Machine-learning estimates, not calculations

At the estimated r²SCAN+rVV10 level, P63/mmc NiAs(10-11) on P-6m2 MoP(10-10) shows a work of separation of 2.3 J/m^2.
At the estimated r²SCAN+rVV10 level, the ThRh3(100)/CsPbF3(100) interface (remark: this method failed a lab check: work of separation) shows a work of separation of 1.4 J/m^2.
According to estimated r²SCAN+rVV10, the Cr5B3(101)/Hf5Si3(10-10) interface has a work of separation of 4.9 J/m^2.
According to estimated r²SCAN+rVV10, the Cu3Au(100)/Ca2Ta2O7(100) interface (remark: this method failed a lab check: work of separation) has a work of separation of 1 J/m^2.
At the estimated r²SCAN+rVV10 level, the Mo3B2(100)/RuIn3(001) interface (remark: this method failed a lab check: work of separation) shows a work of separation of 3 J/m^2.
At the estimated r²SCAN+rVV10 level, Pd(111)/Ta-terminated tungsten carbide-type TaN(10−11) (remark: this method has passed no lab check, and failed one on pairs that react) shows a work of separation of 5 J/m^2.
According to estimated r²SCAN+rVV10, the Co2Al9(001)/PdAs2(100) interface has a work of separation of 2.4 J/m^2.
According to estimated r²SCAN+rVV10, the YPt3(111)/GaF3(0001) interface (remark: this method failed a lab check: work of separation) has a work of separation of 2.7 J/m^2.
At the estimated r²SCAN+rVV10 level, the ScSi(010)/CaBr2(110) interface (remark: this method failed a lab check: work of separation) shows a work of separation of 0.5 J/m^2.
At the estimated r²SCAN+rVV10 level, the V5Si3(101)/PbBr2(001) interface (remark: this method failed a lab check: work of separation) shows a work of separation of 1.2 J/m^2.
According to estimated r²SCAN+rVV10, TiAl(101)/WO2(100) (remark: this method has passed no lab check, and failed one on pairs that react) has a work of separation of 2.5 J/m^2.
According to estimated r²SCAN+rVV10, the Nb5Se4(100)/Re(10-10) interface has a work of separation of 2 J/m^2.
At the estimated r²SCAN+rVV10 level, the ScPd3(110)/Mo5Si3(110) interface shows a work of separation of 3.9 J/m^2.
At the estimated r²SCAN+rVV10 level, the GaAs(111)B/CdCl2(0001) interface shows a work of separation of 0.2 J/m^2.
At the estimated r²SCAN+rVV10 level, the Nb5B6(010)/Ag2SiS3(001) interface (remark: this method failed a lab check: work of separation) shows a work of separation of 2.1 J/m^2.
At the estimated r²SCAN+rVV10 level, the PaIr3(100)/t-HfO2(001) interface (remark: this method failed a lab check: work of separation) shows a work of separation of 1.8 J/m^2.
According to estimated r²SCAN+rVV10, the CaO2H2(0001)/Li2Te(110) interface has a work of separation of 0.3 J/m^2.
According to estimated r²SCAN+rVV10, the LaMg(110)/SiO2(100) (P41212) interface (remark: this method failed a lab check: work of separation) has a work of separation of 3.1 J/m^2.
According to estimated r²SCAN+rVV10, the LiRhO2(0001)/Cu2O(111) interface has a work of separation of 1 J/m^2.
According to estimated r²SCAN+rVV10, the Ni3Sn4(100)/MgAl2C2(10-11) interface (remark: this method failed a lab check: work of separation) has a work of separation of 2.3 J/m^2.
According to estimated r²SCAN+rVV10, the Fe3Al(110)/RuP2(101) interface (remark: this method failed a lab check: work of separation) has a work of separation of 3.5 J/m^2.
At the estimated r²SCAN+rVV10 level, the hexagonal NbN(10-10)/Cd(0001) interface shows a work of separation of 1 J/m^2.
At the estimated r²SCAN+rVV10 level, the YbIn(111)/Ni(111) interface shows a work of separation of 2.8 J/m^2.
According to estimated r²SCAN+rVV10, the Zr5Te4(100)/ZnSnP2(110) interface (remark: this method failed a lab check: work of separation) has a work of separation of 1.2 J/m^2.
According to estimated r²SCAN+rVV10, the In(101)/PtAl(100) interface has a work of separation of 1.9 J/m^2.
According to estimated r²SCAN+rVV10, Pd(111) on Sr-ended SrHfO3(101) (orthorhombic perovskite structure) (remark: this method failed a lab check: a work of adhesion's change between two substrates) has a work of separation of 1.2 J/m^2.
According to estimated r²SCAN+rVV10, the ZrB2(10-11)/rhombohedral CuAlO2(11-20) interface (remark: this method failed a lab check: work of separation) has a work of separation of 1.5 J/m^2.
At the estimated r²SCAN+rVV10 level, Fe(110)/B-terminated NbB2(0001) (remark: this method has passed no lab check, and failed one on pairs that react) shows a work of separation of 4.7 J/m^2.
According to estimated r²SCAN+rVV10, the HfC(100)/trigonal GeO2(10-11) interface (remark: this method failed a lab check: work of separation) has a work of separation of 1.7 J/m^2.
According to estimated r²SCAN+rVV10, Fm-3m InTe(111) on P6/mmm ZrB2(10-11) has a work of separation of 1.4 J/m^2.
At the estimated r²SCAN+rVV10 level, the hexagonal C(0001)/β-Co(110) interface shows a work of separation of 0.7 J/m^2.
At the estimated r²SCAN+rVV10 level, the Nb2B3(010)/V3B2(100) interface shows a work of separation of 5.5 J/m^2.